Approximate values from a learned model for possibly hypothetical materials (not calculations)

Formula; Functional; Remark; Result
interface of AlSb with Ga0.4375Al0.5625Sb, strained to InAs (110); ML-HSE06 with spin–orbit coupling; this method failed a lab check; VBO (AlSb − Al0.5625Ga0.4375Sb) -0.2 eV
Al0.625Ga0.375As/In0.1875Ga0.8125As0.5625P0.4375 on GaAs(110); ML-HSE06 with spin–orbit coupling; this method failed a lab check; VBO (Al0.625Ga0.375As − In0.1875Ga0.8125As0.5625P0.4375) -0.2 eV